At the ML-r2SCAN+rVV10 level, a CuPd(110) coating on Al-terminated γ-LiAlO2-structured LiAlO$_2$(101) (remark: this method failed a lab check) shows an interface separation energy of 1.41 J m⁻².